At the ML-r2SCAN+rVV10 level, amorphous germanium-antimony-tellurium (41 at.% Ge, 46 at.% Sb and 13 at.% Te) (remark: a learned potential made the glass) shows a Young's modulus of 40.6 GPa.

According to ML-DFT (r2SCAN), orthorhombic AgMoO<sub>2</sub>(AsO<sub>4</sub>) (No. 19) has an electronic permittivity by r2SCAN of 4.31.